| compound | space group | system | method | result |
|---|---|---|---|---|
| La2Se2S | Cmc21 | at 300 K | ML-r2SCAN+rVV10 | isotopically pure lattice thermal conductivity 1.87 W/m·K |
| Ti2CaSrO6 | R3, No. 146 | absolute temperature 300 K | ML-r2SCAN | isotopically pure lattice thermal conductivity 3.8 W/m·K |
| NbBiO4 | I41/amd, No. 141 | - | ML-r2SCAN | Tr(κ_L)/3 of the isotopically pure material at 300 K (BTE, r2SCAN functional) 1.68 W/m·K |
| RbCsB2C4O12 | P3m1, No. 156 | - | ML-r2SCAN+rVV10 | Tr(κ_L)/3 of the isotopically pure material at 300 K (BTE, r2SCAN functional) 1.03 W/m·K |
| IrLaSbO6 | P-1, No. 2 | - | ML-r2SCAN | Tr(κ_L)/3 of the isotopically pure material at 300 K (BTE, r2SCAN functional) 5.6 W/m·K |
| NiBe4O5 | C2/m, No. 12 | absolute temperature 300 K | ML-r2SCAN+U | isotopically pure lattice thermal conductivity 57 W/m·K |
| SmP2RhS8 | P312, No. 149 | absolute temperature 300 K | ML-r2SCAN+rVV10 | isotopically pure lattice thermal conductivity 1.85 W/m·K |
| InPrRb2Cl6 | P21/c, No. 14 | - | ML-r2SCAN+rVV10 | Tr(κ_L)/3 of the isotopically pure material at 300 K (BTE, r2SCAN functional) 0.34 W/m·K |